ML estimates for materials that may not exist (not simulated directly).

Calculations on crystalline VC/amorphous ZrO2, with 7 interfacial O atoms per nm² with ML-r²SCAN (remark: a learned potential made the glass; this method failed a lab check) yield an effective work function of the metal on the dielectric of 4.18 eV.
Calculations on crystalline Nb3Cr/amorphous ZrO2 with ML-r²SCAN (remark: a learned potential made the glass; this method failed a lab check) yield an effective work function of the metal on the dielectric of 3.67 eV.
With ML-r²SCAN, we obtain for PtY/amorphous HfSiO4 (remark: a learned potential made the glass; this method failed a lab check) an effective work function of the metal on the dielectric of 3.79 eV.
With ML-r²SCAN, we obtain for largely disordered MgRu on amorphous Al2O3 with 7 O/nm² between them (remark: a learned potential made the glass; this method failed a lab check) an effective work function of the metal on the dielectric of 3.79 eV.
Calculations on ScLu/amorphous HfO2 with ML-r²SCAN (remark: a learned potential made the glass; this method failed a lab check) yield an effective work function of the metal on the dielectric of 3.35 eV.
With ML-r²SCAN, we obtain for Tc3Ni on amorphous HfO2 (remark: a learned potential made the glass; this method failed a lab check) an effective work function of the metal on the dielectric of 4.17 eV.
Calculations on AuCr/amorphous ZrO2 with ML-r²SCAN (remark: a learned potential made the glass; this method failed a lab check) yield an effective work function of the metal on the dielectric of 4.28 eV.
With ML-r²SCAN, we obtain for Mn3Al/amorphous HfO2 (remark: a learned potential made the glass; this method failed a lab check) an effective work function of the metal on the dielectric of 3.74 eV.
With ML-r²SCAN, we obtain for Sn3Ti/amorphous SiO2 (remark: a learned potential made the glass; this method failed a lab check) an effective work function of the metal on the dielectric of 4.18 eV.
With ML-r²SCAN, we obtain for crystalline Ta3ZrC4/amorphous HfSiO4, with 2 interfacial O atoms per nm² (remark: a learned potential made the glass; this method failed a lab check) an effective work function of the metal on the dielectric of 5.10 eV.
With ML-r²SCAN, we obtain for crystalline Pt3WN4/amorphous HfO2 (remark: a learned potential made the glass; this method failed a lab check) an effective work function of the metal on the dielectric of 4.73 eV.
Calculations on crystalline Nb3Cr/amorphous HfSiO4 with ML-r²SCAN (remark: a learned potential made the glass; this method failed a lab check) yield an effective work function of the metal on the dielectric of 4.06 eV.
Calculations on La3Mo on amorphous ZrO2 with ML-r²SCAN (remark: a learned potential made the glass; this method failed a lab check) yield an effective work function of the metal on the dielectric of 3.57 eV.
With ML-r²SCAN, we obtain for Sc3Au/amorphous HfSiO4 (remark: a learned potential made the glass; this method failed a lab check) an effective work function of the metal on the dielectric of 3.73 eV.
With ML-r²SCAN, we obtain for LaCo/amorphous SiO2 (remark: a learned potential made the glass; this method failed a lab check) an effective work function of the metal on the dielectric of 2.95 eV.
Calculations on crystalline TaPt/amorphous HfO2, with 4.5 interfacial O atoms per nm² with ML-r²SCAN (remark: a learned potential made the glass; this method failed a lab check) yield an effective work function of the metal on the dielectric of 4.52 eV.